Estimates for ideal, clean interfaces

{"compound": "Hf3Te2(001) (I4/mmm)/CaAg(001) (Cmcm) interface", "method": "ML-estimated r2SCAN+rVV10", "work of separation W_sep [J/m2]": 0.96}